Surrogate-model predictions for possibly hypothetical materials (not first-principles results).

Within ML-r2SCAN+rVV10, amorphous La23.2Hf12.2Mg2.7O61.9 (remark: a learned potential made the glass) is found to have a mass density (ρ) of 7.1 g/cc.
amorphous Si91K9 oxide was studied in ML-r2SCAN+rVV10 (remark: a learned potential made the glass), where its mass density (ρ) equals 2.2 g/cc.